Crystal, Symmetry, Method, Phonon-limited resistivity at 300 K [μΩ cm]
Y₂LiSe₄, "Cmmm, orthorhombic", ML-r2SCAN, 56
YBe₁₃, "Fm3̄c, cubic", ML-r2SCAN, 12.2
Sr₃Ta₆Co₄₉Ge₆B₁₂, "Amm2, orthorhombic", ML-r2SCAN, 78
ordered Cs₀.₆Rb₀.₄SmBi₂, "R3m, rhombohedral", ML-r2SCAN, 112
BaGa₂, "P6/mmm, hexagonal", ML-r2SCAN, 78
YbGa₂Si₂, "P3̄m1, trigonal", ML-PBEsol + SOC, 21.9
DyAg2In, Fm-3m, ML-r2SCAN, 19.1
BaSi2, P-3m1, ML-r2SCAN, 31.7